At the ML-r2SCAN+rVV10 with HSE06 band edges level, the CuZn(110)–monolayer SnS2 interface (remark: this method failed a lab check) shows a Schottky barrier Φn of 0.66 eV.

At the ML-r2SCAN+rVV10 with HSE06 band edges level, the Ru(10-10)–monolayer PdSe2 interface (remark: this method failed a lab check) shows a Schottky barrier Φn of 1.16 eV.

At the ML-r2SCAN+rVV10 with HSE06 band edges level, the Al(100)–monolayer BiOBr interface (remark: this method failed a lab check) shows a Schottky barrier Φn of -0.30 eV.

According to ML-r2SCAN+rVV10 with HSE06 band edges, the Nb2CS2–monolayer PbI2 interface (remark: this method failed a lab check) has a Schottky barrier Φn of 1.57 eV.

At the ML-r2SCAN+rVV10 with HSE06 band edges level, the As(01-12)–monolayer GaTe interface (remark: this method failed a lab check) shows a Schottky barrier Φn of 0.82 eV.

According to ML-r2SCAN+rVV10 with HSE06 band edges, the Ag(100)–monolayer GaSe interface (remark: this method failed a lab check) has a Schottky barrier Φn of 0.60 eV.

According to ML-r2SCAN+rVV10 with HSE06 band edges, the AuAl2(111)–monolayer BiOBr interface (remark: this method failed a lab check) has a Schottky barrier Φn of -0.49 eV.

At the ML-r2SCAN+rVV10 with HSE06 band edges level, monolayer PtS2 on Sb(01-12) (remark: this method failed a lab check) shows a Schottky barrier Φn of 0.62 eV.